Estimated by a model fitted to DFT

When Cd on Sn's site next to Mg on Sn's site in rutile SnO2 [P42/mnm] is calculated with ML-hybrid DFT (HSE06) (remark: shallow levels aren't counted), the transition level above valence band (-1/-2) is 1.51 eV.
We ran ML-predicted hybrid DFT (HSE06) on As on O's site next to P on O's site in Si2N2O [Cmc21] (remark: shallow levels aren't counted) and found that its transition level above valence band (+1/0) is 1.69 eV.
We ran ML-hybrid DFT (HSE06) on the N<sub>i</sub>-Ag<sub>Ga</sub> complex in InGaZnO<sub>4</sub> (IGZO) [P2/m] (an ordered alloy) (remark: shallow levels aren't counted) and found that its transition level above valence band (+1/0) is 1.27 eV.
We ran ML-predicted hybrid DFT (HSE06) on the O<sub>i</sub>-Fe<sub>i</sub> complex in diamond (carbon) (remark: shallow levels aren't counted) and found that its transition level below conduction band (+2/+1) is 4.61 eV.
We ran estimated hybrid DFT (HSE06) on Si interstitial migration in ZrO<sub>2</sub> (zirconium oxide) [P2<sub>1</sub>/c] (monoclinic, charge state -2) and found that its migration barrier is 1.97 eV.
When Cl on N's site next to interstitial Cl in wurtzite GaN [P63mc] is calculated with estimated hybrid DFT (HSE06) (remark: shallow levels aren't counted), the transition level above valence band (+3/+1) is 1.34 eV.
When the H<sub>i</sub>-Fe<sub>Zn</sub> complex in wurtzite zinc(II) oxide [P6<sub>3</sub>mc] is calculated with ML-predicted hybrid DFT (HSE06), the binding energy (positive if they attract) (between neutral defects) is 0.26 eV.
We ran ML-hybrid DFT (HSE06) on Lu on Ga's site next to Mg on Ga's site in β-Ga2O3 [C2/m] and found that its binding energy (positive if they attract) (Lu_Ga(0) + Mg_Ga(+1) → Lu_Ga–Mg_Ga(+1)) is 0.22 eV.
We ran ML-hybrid DFT (HSE06) on N interstitial migration in GeO<sub>2</sub> (germanium oxide) [P3<sub>1</sub>21] (α-quartz, charge state 0) and found that its migration barrier is 1.44 eV.
When Be on La's site next to interstitial H in rhombohedral LaAlO3 [R-3c] is calculated with ML-hybrid DFT (HSE06), the binding energy (positive if they attract) (Be_La(-1) + H_i(-1) → Be_La–H_i(-2)) is 1.14 eV.
We ran estimated hybrid DFT (HSE06) on the C<sub>O</sub>-B<sub>Hf</sub> complex in ferroelectric orthorhombic hafnium dioxide and found that its binding energy (positive if they attract) (B_Hf(-1) + C_O(-2) → B_Hf–C_O(-3)) is 0.61 eV.
We ran surrogate hybrid DFT (HSE06) on Lu on Mo's site next to Na on Mo's site in 2H-MoS2 [P63/mmc] and found that its binding energy (positive if they attract) (Lu_Mo(-1) + Na_Mo(-1) + 2 h⁺ → Lu_Mo–Na_Mo(0)) is 0.78 eV.
When Y on Si's site next to a vacancy of N in β-Si3N4 [P63/m] is calculated with ML-hybrid DFT (HSE06) (remark: shallow levels aren't counted), the transition level above valence band (-2/-3) is 5.76 eV.
When Zr migration by the interstitial mechanism in AlAs [F-43m] (zinc-blende, charge +2) is calculated with ML-predicted hybrid DFT (HSE06), the migration barrier is 1.88 eV.
We ran ML-estimated hybrid DFT (HSE06) on Mn on Hf's site next to a vacancy of O in HfZrO4 [Pc] (an ordered alloy) (remark: shallow levels aren't counted) and found that its transition level above valence band (0/-1) is 4.12 eV.
When N-vacancy-assisted migration of N-site Te in AlN (aluminum nitride) [P6<sub>3</sub>mc] (wurtzite, charge state +2) is calculated with ML-predicted hybrid DFT (HSE06), the migration barrier is 4.87 eV.
When the Sc<sub>Ga</sub>-C<sub>P</sub> complex in cubic gallium(III) phosphide is calculated with estimated hybrid DFT (HSE06), the binding energy (positive if they attract) (Fermi level at mid-gap) is 0.12 eV.
We ran surrogate hybrid DFT (HSE06) on the Vac<sub>O</sub>-Na<sub>In</sub> complex in bixbyite indium sesquioxide and found that its binding energy (positive if they attract) (between neutral defects) is 5.36 eV.
We ran surrogate hybrid DFT (HSE06) on Na on Al's site next to Si on O's site in theta-Al2O3 [C2/m] (remark: shallow levels aren't counted) and found that its transition level above valence band (+5/+4) is 0.11 eV.
When Zn-vacancy-assisted migration of Zn-site Ta in ZnTe (zinc telluride) [F-43m] (zinc-blende, charge state -2) is calculated with ML-DFT (r2SCAN), the migration barrier is 1.53 eV.
When the Ta<sub>Sr</sub>-Be<sub>Sr</sub> complex in antiferrodistortive strontium titanium oxide is calculated with estimated hybrid DFT (HSE06), the binding energy (positive if they attract) (between neutral defects) is 0.22 eV.
When the Cu<sub>i</sub>-K<sub>Cu</sub> complex in cuprite (dicopper oxide) is calculated with ML-predicted hybrid DFT (HSE06), the binding energy (positive if they attract) (K_Cu(0) + Cu_i(+1) → K_Cu–Cu_i(+1)) is 0.45 eV.
When Na on In's site next to interstitial Ga in CuAu-I ordered InGaAs2 [P-4m2] (an ordered alloy) is calculated with ML-estimated hybrid DFT (HSE06), the binding energy (positive if they attract) (Na_In(-2) + Ga_i(+3) → Na_In–Ga_i(+1)) is 2.8 eV.
When the O<sub>i</sub>-F<sub>i</sub> complex in α-quartz silicon dioxide [P3<sub>2</sub>21] is calculated with ML-hybrid DFT (HSE06) (remark: shallow levels aren't counted), the transition level above valence band (0/-1) is 3.04 eV.
We ran ML-hybrid DFT (HSE06) on the Si<sub>Sc</sub>-Nb<sub>Sc</sub> complex in cubic scandium(III) oxide [Ia-3] (remark: shallow levels aren't counted) and found that its transition level above valence band (+1/-1) is 4.85 eV.
When the N<sub>B</sub>-K<sub>B</sub> complex in hexagonal boron nitride is calculated with estimated hybrid DFT (HSE06), the binding energy (positive if they attract) (K_B(-2) + N_B(0) → K_B–N_B(-2)) is 1.56 eV.
When S migration by the interstitial mechanism in CaF2 [Fm-3m] (fluorite-type, charge +2) is calculated with ML-estimated DFT (r2SCAN), the migration barrier is 1.24 eV.
When Pt interstitial migration in MgO (magnesia) [Fm-3m] (rock-salt, charge state 0) is calculated with ML-hybrid DFT (HSE06), the migration barrier is 0.87 eV.
When Lu on Si's site next to a vacancy of Si in 4H-SiC [P63mc] is calculated with ML-hybrid DFT (HSE06) (remark: shallow levels aren't counted), the transition level above valence band (-1/-2) is 2.13 eV.
We ran ML-estimated hybrid DFT (HSE06) on the Pd<sub>Si</sub>-Ga<sub>Si</sub> complex in diamond cubic silicon [Fd-3m] (remark: shallow levels aren't counted) and found that its transition level above valence band (+1/0) is 0.45 eV.
When Au interstitial migration in BeO (beryllia) [P6<sub>3</sub>mc] (wurtzite, charge state +1) is calculated with surrogate DFT (r2SCAN), the migration barrier is 0.85 eV.
When the Fe<sub>i</sub>-Be<sub>Ce</sub> complex in ceria (cerium(IV) oxide) [Fm-3m] is calculated with ML-hybrid DFT (HSE06) (remark: shallow levels aren't counted), the transition level above valence band (+1/0) is 1.9 eV.